Machine-learning estimates, not calculations

We ran surrogate HSE06 on a vacancy–C defect pair (VSi–CO) in low quartz (O2Si) (remark: shallow levels aren't counted) and found that its (+/0) defect level above the top of the valence band is 3.84 eV.
We ran ML-HSE06 on a complex of vanadium in an interstitial position and N on a lattice site in diamond cubic Si (remark: shallow levels aren't counted) and found that its (+/0) defect level above the top of the valence band is 0.54 eV.
When a Sc–Mo defect pair (ScGa–MoGa) in wurtzite GaN is calculated with estimated HSE06 (remark: shallow levels aren't counted), the (2+/+) defect level above the top of the valence band is 1.53 eV.
When a Sc–Ag defect pair (ScHf–AgHf) in monoclinic HfO2 in P2_1/c, no. 14 is calculated with estimated HSE06 (remark: shallow levels aren't counted), the (+/0) defect level above the top of the valence band is 0.43 eV.
We ran ML-predicted HSE06 on Cl on O's site next to interstitial K in cubic Y2O3 in Ia-3 (remark: shallow levels aren't counted) and found that its (+/0) defect level above the top of the valence band is 4.89 eV.
When a Be–Ba defect pair (BeAl–BaAl) in alpha-Al2O3 in R-3c, no. 167 is calculated with estimated HSE06 (remark: shallow levels aren't counted), the (+/0) defect level above the top of the valence band is 1.15 eV.
When a Ni–Ga defect pair (NiIn–GaIn) in c-In2O3 is calculated with ML-HSE06 (remark: shallow levels aren't counted), the (+/0) defect level above the top of the valence band is 0.86 eV.
When S on C's site next to Sb on C's site in C in Fd-3m is calculated with ML-predicted HSE06 (remark: shallow levels aren't counted), the (3+/2+) defect level above the top of the valence band is 0.96 eV.
When In on Zr's site next to La on Zr's site in monoclinic ZrO2 in P21/c is calculated with surrogate HSE06 (remark: shallow levels aren't counted), the (+/0) defect level above the top of the valence band is 0.41 eV.
When a Mn–S defect pair (Mn_i–S_C) in 4H-CSi is calculated with estimated HSE06 (remark: shallow levels aren't counted), the (2+/+) defect level above the top of the valence band is 1.6 eV.
We ran surrogate HSE06 on F on O's site next to Si on Hf's site in HfZrO4 in Pc (an ordered alloy) (remark: shallow levels aren't counted) and found that its (3−/5−) defect level above the top of the valence band is 5.42 eV.
When a N–C defect pair (N_i–C_O) in monoclinic Ga2O3 is calculated with ML-estimated HSE06 (remark: shallow levels aren't counted), the (0/−) defect level above the top of the valence band is 3.3 eV.